Estimates from a network trained on simulations for possibly hypothetical materials

ML-r²SCAN predicts that a (101) slab of La4Pt3Au5 (Pm) has an E_vac − EF of 3.35 eV. ML-r²SCAN predicts that a (10-12) slab of LaBa2In (P63/mmc) has an E_vac − EF of 2.48 eV. ML-r2SCAN+rVV10 predicts that a (01-18) slab of In3Se2S2 (R-3m) has an E_vac − EF of 4.66 eV. ML-r²SCAN predicts that a (130) slab of Ca4BeN2 (Cmcm) has an E_vac − EF of 2.69 eV. ML-r²SCAN gives a (010) slab of Co5Ir (Cmmm) an E_vac − EF of 4.69 eV. ML-r2SCAN+rVV10 predicts that a (113) slab of Pd5InGe (P4/mmm) has an E_vac − EF of 4.77 eV. ML-r²SCAN gives a (210) slab of Mn2CuB2 (P4/mbm) an E_vac − EF of 4.71 eV. ML-r²SCAN predicts that a (101) slab of YbIrO3 (P-42m) has an E_vac − EF of 4.54 eV. ML-r²SCAN gives a (001) slab of Ta4O (P4/nmm) an E_vac − EF of 2.98 eV. ML-r²SCAN gives the (111) surface of Sc3Ru4Sn (Im-3m) an E_vac − EF of 3.87 eV. ML-r²SCAN gives a (112) slab of Mn3Ir (I4/mmm) an E_vac − EF of 4.64 eV. ML-r²SCAN predicts that a (201) slab of Sc3Ge (P42/n) has an E_vac − EF of 3.40 eV.